delafossite PtCoO2 (0001)/cation-ordered rock-salt Li3NbO4 (100)
functional: ML-r²SCAN+rVV10 with HSE06 band edges
remark: this method failed a lab check
Schottky barrier Φn: 1.5 eV